These calculated values have been blurred a little, so none is exact.

In this work, the lowest obtained energy ΔE_min at 5.45 Å defect spacing and charge +1, measured from the closest-pair configuration for an arsenic-vacancy complex (As_Si–V_Si) in c-silicon at the approximate r2SCAN level is about 0.9 eV.
Applied to AlAsO4(0001) deposited on Ho2O2Se(0001) (remark: 4f levels left out), approximate r2SCAN+rVV10 with HSE06 band edges gives the conduction band step from the substrate to the film as about -0.8 eV.
For reference, the approximate r2SCAN with HSE06 band edges n-type Schottky barrier height for an Y3Si5/AlSb(001) Schottky contact (remark: this method failed a lab check: a barrier's change between two contacts on one III–V crystal; this method failed a lab check: a barrier's change between two nitrides or other such compounds on Si or Ge) is about 0.59 eV.
The entry for Cr5B3(112) on TiSi(001) records the approximate r2SCAN+rVV10 work per unit area to separate the interface into two free surfaces as about 4.46 J m⁻².
Evaluating the (0/-) defect level above the top of the valence band for the carbon–fluorine complex (C_O–F_O) in sapphire (aluminum oxide) (remark: C_O–F_O(-1) has rearranged away from the named sites) with approximate r2SCAN gives 4.10 eV.
Approximate HSE06 puts the (+/0) defect level below the bottom of the conduction band for F on O's site next to Nb on Hf's site in monoclinic HfO2 (P21/c) at 2.02 eV.
At the approximate r2SCAN level, the dopant energy at the interface relative to that in bulk In0.5Ga0.5As for Ge in place of Al, Ga or In at the interface of In0.5Al0.5As on In0.5Ga0.5As(001) (1.44×10¹⁴ per cm²) is 0.1 eV.
Turning to the calcium–gallium complex (Ca_Al–Ga_Al) in α-aluminum oxide, the approximate r2SCAN (+/0) defect level above the top of the valence band amounts to about -0.4 eV.
Entry for the gold–vacancy pair moving on the platinum sublattice in fcc platinum (Fm-3m, no. 225): approximate r2SCAN E_b(sol–vac) (attraction positive) = about 0.00 eV.
